Machine-learning estimates for possibly hypothetical materials.

We ran ML-r2SCAN+rVV10 on a film of Sb (0001) on Al-terminated Ti3AlC2 (0001) (remark: this method failed a lab check) and found that its W_sep is 0.84 J/m^2.
We ran ML-r2SCAN with HSE06 band edges on the point defect V(Nb) in Au3 Nb1 S4 (P-43m, No. 215) (remark: further charges may be stable) and found that its transition level ε(0/−1) measured from the VBM is 0.72 eV.